Estimated by a model fitted to DFT

silicon, Co atom at an interstitial site paired with a Cu atom at an interstitial site
functional: ML-predicted HSE06
remark: shallow levels aren't counted
position of the +2/+1 level above the VBM: 0.55 eV

wurtzite GaN, first-neighbour pair formed by the Y-on-Ga substitution and Sn occupying one Ga site
functional: estimated HSE06
energy gain upon Sn_Ga(+1) + Y_Ga(0) → Sn_Ga–Y_Ga(+1): -0.03 eV

3C-SiC [F-43m], complex of manganese replacing a carbon atom and sulfur substituting for carbon
functional: ML-HSE06
binding energy (positive if they attract) (Mn_C(+1) + S_C(+2) → Mn_C–S_C(+3)): -0.69 eV

α-Al2O3 [R-3c], V_O defect directly beside one C atom in an interstitial position
functional: ML-HSE06
remark: shallow levels aren't counted
+3/+2 ionization level above the VBM: 2.16 eV

monoclinic HfO2, complex of a N atom occupying an O site and Sc substituting for Hf
functional: estimated HSE06
binding energy (positive if they attract) (N_O(-1) + Sc_Hf(-1) → N_O–Sc_Hf(-2)): -0.4 eV

monoclinic ZrO2, As on Zr's site next to interstitial N
functional: ML-predicted HSE06
complex binding energy, As_Zr(0) + N_i(-1) → As_Zr–N_i(-1): 1.22 eV

cubic GaAs, single Se atom replacing As in the first coordination shell of the Si_As substitutional defect
functional: surrogate HSE06
binding energy for E_F pinned at the valence band's top: 0.28 eV

β-Ga2O3, Ni substituting for Ga paired with an extra, interstitial Cl atom
functional: surrogate HSE06
complex binding energy, Ni_Ga(-1) + Cl_i(-1) → Ni_Ga–Cl_i(-2): 0.15 eV